# Approximate values from a learned model for possibly hypothetical materials (not simulated directly)

| crystal | method | remark | W_adh (upper limit 2 × metal surface energy) [J m⁻²] |
|---|---|---|---|
| CuAu(101) in contact with SrO(001) (rock salt structure) | ML-r2SCAN+rVV10 | this method failed a lab check | 0.90 |
| Pt(001) on Ta3N5(110) (pseudobrookite structure) | ML-r2SCAN+rVV10 | this method failed a lab check | 2.06 |
| In(101) on Ru-ended RuSi(111) (caesium chloride structure) | ML-r2SCAN+rVV10 | this method failed a lab check | 1.02 |
| Mg(0001) in contact with BaO-terminated BaZrO3(001) (cubic perovskite structure) | ML-r2SCAN+rVV10 | this method failed a lab check | 0.61 |
| Nb(110) on TeO2(101) (paratellurite structure) | ML-r2SCAN+rVV10 | this method failed a lab check | 2.96 |
| Ni(001) in contact with MgO(001) (rock salt structure) | ML-r2SCAN+rVV10 | this method failed a lab check | 1.06 |
| Pd(111) in contact with NbB(010) (CrB structure) | ML-r2SCAN+rVV10 | this method failed a lab check | 3.68 |
| Ir(111) in contact with CaF2(111) (fluorite structure) | ML-r2SCAN+rVV10 | this method failed a lab check | 0.51 |
| Pd(111) in contact with SrSnO3(001) (orthorhombic perovskite structure) | ML-r2SCAN+rVV10 | this method failed a lab check | 1.61 |
| Al(001) in contact with SnO2(110) (rutile structure) | ML-r2SCAN+rVV10 | this method failed a lab check | 1.97 |
| Sb(0001) on CoSi(110) (FeSi structure) | ML-r2SCAN+rVV10 | this method failed a lab check | 0.61 |
| Au(111) in contact with CuAlO2(01−12) (delafossite structure) | ML-r2SCAN+rVV10 | this method failed a lab check | 0.91 |
| K(110) on Ti2N(110) (anti-rutile structure) | ML-r2SCAN+rVV10 | this method failed a lab check | 0.262 |
| Ir(001) on Pt2Si(100) (ThH2 structure) | ML-r2SCAN+rVV10 | this method failed a lab check | 4.22 |
| TiN(001) in contact with HfO2(001) (baddeleyite structure) | ML-r2SCAN+rVV10 | this method failed a lab check | 1.30 |
| Rh(001) on Mg-ended KMgF3(001) (cubic perovskite structure) | ML-r2SCAN+rVV10 | this method failed a lab check | 0.64 |